ML-r2SCAN+rVV10 gives amorphous B43W31Ta26 oxide (remark: a learned potential made the glass) a ρ of 4.87 g/cm^3.
an ML model of the study of adsorption in HSE06 (starting from r2SCAN+rVV10's structures) predicts that the (0 0 1) surface of RuSe₂ (C2, no. 5) has a ΔE_ads(CO) at the HSE06 level of -1.54 eV.
ML-r2SCAN with HSE06 band edges gives LaTe on GaN(000-1) (remark: this method failed a lab check) an n-type Schottky barrier of 1.34 eV.
ML-r2SCAN meta-GGA gives Li₇Pd₃ (C2/m, no. 12) a G-modulus of 19.4 GPa.
ML-r2SCAN+rVV10 predicts that SnSe(010) [Cmcm] on tetragonal ZnGeAs₂(100) (remark: this method failed a lab check) has a work of separation W_sep of 0.54 J m-2.
ML-r2SCAN meta-GGA predicts that Si6B7P7H36 (R3m) has a hole effective mass of 5.3 m_e.
ML-r2SCAN with HSE06's shift gives glassy Si₀.₅₆Mg₀.₂₈Ti₀.₁₆O₁.₇₂ (remark: a learned potential made the glass; this method failed a lab check) a predicted optical band gap (Tauc) of 4.55 eV.
ML-r2SCAN+rVV10 predicts that glassy Nb₀.₉Sc₀.₁OxNy (N/(N+O) = 0.44) (remark: a learned potential made the glass) has a formation energy per atom of -2.16 eV/atom.
ML-r2SCAN meta-GGA predicts that V and Lu on each other's sites in LuVO4 (C2/c) (charge: 0) has an energy cost of swapping two nearby atoms of 4.05 eV.
ML-r2SCAN meta-GGA gives glassy La₀.₄₈Si₀.₃Al₀.₂₂O₁.₆₅ (remark: a learned potential made the glass) a formation energy per atom of -3.40 eV/atom.
ML-RPBE gives the (0 0 1) surface of HfMg₂Zr (P4mm, no. 99) an OH adsorption energy (RPBE) of -1.46 eV.
ML-r2SCAN meta-GGA predicts that As₂Ca₁₀P₃S₁₀Sc₅ (I4/mmm, no. 139) has a predicted band gap of 0.10 eV.
ML-PBEsol+U gives F₁₅Rb₃Sc₄ (P2₁, no. 4) a static dielectric constant ε0 of 9.1.
ML-r2SCAN+D3 predicts that glassy Ga₁₉Ge₁₆Se₆₂Si₃ (remark: a learned potential made the glass) has a formation energy per atom of -0.39 eV/atom.
ML-r2SCAN with HSE06 band edges gives a substitutional Li impurity at the Be site in BeCd₃S₄ (P-43m, no. 215) (in the growth environment that most promotes this defect) (remark: further charges may be stable) a defect formation enthalpy with the Fermi energy at midgap of 0.09 eV.
ML-r2SCAN with HSE06 band edges predicts that PtCoO2 on GaN(0001) (remark: this method failed a lab check) has an n-type Schottky barrier of 0.61 eV.
ML-r2SCANh gives Hf₂Li₄MoO₁₂W (P4nc, no. 104) a predicted band gap of 3.15 eV.
ML-r2SCAN+rVV10 predicts that cubic Y₃Al₅O₁₂(110) on monoclinic Co₂Al₉(001) (remark: this method failed a lab check) has a work of separation W_sep of 2.25 J m-2.
ML-r2SCAN, quasi-harmonic to first order gives BGa₂MnSi₂V (I-4, no. 82) a mean linear thermal expansion coefficient at room temperature from r2SCAN of 10.9 ppm/°C.
ML-HSE06 with spin–orbit coupling predicts that In0.125Ga0.875As/In0.0625Al0.4375Ga0.5As on Si0.75Ge0.25(001) (remark: this method failed a lab check) has a conduction-band edge of In₀.₀₆₂₅Al₀.₄₃₇₅Ga₀.₅As above that of In₀.₁₂₅Ga₀.₈₇₅As of 0.29 eV.
ML-r2SCAN meta-GGA predicts that the (201) surface of Y6BiSe4 (Cmcm) has an E_surf of 0.74 J m-2.
ML-r2SCAN meta-GGA gives a film of CaMo on amorphous ZrO₂ (remark: a learned potential made the glass; this method failed a lab check) an effective work function (EWF) of 3.56 eV.
ML-r2SCAN meta-GGA gives InNi₂Zr₂ (Cmmm, no. 65) a predicted band gap of 0.00 eV.
ML-r2SCAN meta-GGA predicts that Ca₂O₅W (I-4, no. 82) has a formation energy of -2.92 eV/atom.